Within ML-r²SCAN, Ti₃ZnO (Cmcm, orthorhombic) is found to have a resistivity ρ at 300 K of 44.9 μΩ-cm.
Within ML-r2SCAN+rVV10 with HSE06 band edges, Pb(001) on ScN(001) (rock salt structure) is found to have an electron injection barrier of -0.13 eV.
Within ML-r²SCAN, the HfScN₂(001) surface (I4₁/amd, tetragonal) is found to have a WF of 1.85 eV.
The (0001) surface of HfNb3C2As2 (P3m1) was studied in ML-r²SCAN, where its WF equals 5.36 eV.
Pd2Ge on Ga2AsSb(001) was studied in ML-r²SCAN, where its interface energy equals 0.59 J/m2.
Cs₃LaAc₂Te₆ (C2/m, monoclinic) was studied in ML-r²SCAN, where its predicted band gap Eg equals 2.13 eV.
Fm-3m TaC(100) on F-43m BeSe(100) was studied in ML-r2SCAN+rVV10 with HSE06 band edges (remark: this method failed a lab check), where its electron injection barrier equals 1.87 eV.
Within ML-r2SCAN+rVV10, amorphous In72W23Sn5 oxide (remark: a learned potential made the glass) is found to have an E-modulus of 89 GPa.
Within ML-r2SCAN+rVV10, SrNi2S4 (P21/m) is found to have a hole mass of 2.59 m₀.
LaGe₃N₅ (I4/m, tetragonal) was studied in ML-r²SCAN, where its predicted band gap Eg equals 2.89 eV.
Within ML-PBEsol, the (111) surface of V3B3Pt4 (P-4n2) is found to have a WF of 4.88 eV.
the K₃RbP₂O₇(010) surface (C222₁, orthorhombic) (from the bulk band edges) was studied in ML-r²SCAN, where its ionization potential (IP) equals 4.53 eV.